1. LaPdHf2 (Cmmm): ML-DFT-r2SCAN formation energy -0.33 eV per atom